Estimates for ideal, clean interfaces

Formula & Method & Remark & Work of separation [J/m²] \\
\hline
Pnnm Pd$_2$B(010)/Fm$\bar{3}$m HfN(100) junction & estimated r²SCAN+rVV10 & - & 2.63 \\
P$\bar{6}$m2 MoC(11$\bar{2}$0)/Pnma YScO$_3$(100) junction & estimated r²SCAN+rVV10 & this method failed a lab check: work of separation & 1.58 \\
Pm$\bar{3}$m SrHg(100)/Pa$\bar{3}$ RuS$_2$(100) junction & estimated r²SCAN+rVV10 & this method failed a lab check: work of separation & 1.84 \\
F-43m AlAs(111)A on R-3m KPrTe2(0001) & estimated r²SCAN+rVV10 & - & 0.31 \\
P4/mmm CuAu(001) on I4/mmm Pt2Si(112) & estimated r²SCAN+rVV10 & - & 3.25 \\
Ru(0001)/Ti$_2$N(110) (anti-rutile structure) interface & estimated r²SCAN+rVV10 & this method has passed no lab check, and failed one on pairs that react & 3.95 \\
P6/mmm VB$_2$(10$\bar{1}$1)/Fd$\bar{3}$m C(110) junction & estimated r²SCAN+rVV10 & this method failed a lab check: work of separation & 3.84 \\
P6$_3$/mmc Be(0001)/P2$_1$/c Co$_2$Al$_9$(101) junction & estimated r²SCAN+rVV10 & - & 2.83 \\
Os(0001)/Hf-terminated SrHfO$_3$(010) (orthorhombic perovskite structure) interface & estimated r²SCAN+rVV10 & this method failed a lab check: a work of adhesion's change between two substrates & 1.65 \\
Pnma Cr$_3$C(010)/P$\bar{3}$1c Ti$_6$O(0001) junction & estimated r²SCAN+rVV10 & - & 5.89 \\
Fm$\bar{3}$m TiC(100)/Fm$\bar{3}$m LaS(100) junction & estimated r²SCAN+rVV10 & - & 1.5 \\
R-3m AgScO2(01-12) on 4H SiC(10-10) & estimated r²SCAN+rVV10 & - & 2.32 \\
P2$_1$/m Nb$_2$Se$_3$(10$\bar{1}$)/R$\bar{3}$m BaGeF$_6$(10$\bar{1}$0) junction & estimated r²SCAN+rVV10 & this method failed a lab check: work of separation & 0.31 \\
Pnnm CuSe$_2$(001)/P6$_3$/mmc MnTe(10$\bar{1}$2) junction & estimated r²SCAN+rVV10 & this method failed a lab check: work of separation & 0.59 \\
Cmmm Ta5B6(010) on F-43m YNiSb(100) & estimated r²SCAN+rVV10 & this method failed a lab check: work of separation & 3.06 \\
I4/mcm Hf2Si(211) on Fm-3m Cu(100) & estimated r²SCAN+rVV10 & - & 3.56 \\
I4/mmm TiGa$_3$(001)/I4/m Nb$_5$Te$_4$(110) junction & estimated r²SCAN+rVV10 & - & 1.54 \\
Fm-3m Pd(111) on I4/mmm Na2HgO2(110) & estimated r²SCAN+rVV10 & this method failed a lab check: work of separation & 1.23 \\
P6$_3$/mmc Zr$_3$Al$_3$C$_5$(0001)/P4/mmm MnPt(110) junction & estimated r²SCAN+rVV10 & - & 2.96 \\
I4/mcm Ta$_2$B(001)/P4/nmm BaHfN$_2$(001) junction & estimated r²SCAN+rVV10 & this method failed a lab check: work of separation & 1.34 \\
I4$_1$md NbP(103)/I4$_1$/amd ScVO$_4$(101) junction & estimated r²SCAN+rVV10 & this method failed a lab check: work of separation & 0.69 \\
Fm$\bar{3}$m Xe(100)/P6$_3$mc BeO(11$\bar{2}$0) junction & estimated r²SCAN+rVV10 & - & 0.16 \\
Pm$\bar{3}$m TbMg(100)/I4/mmm Sr$_4$As$_2$O(001) junction & estimated r²SCAN+rVV10 & this method failed a lab check: work of separation & 1.09 \\
P4$_2$/mnm IrO$_2$(101)/Imm2 Cu$_2$GeTe$_3$(121) junction & estimated r²SCAN+rVV10 & - & 1.32 \\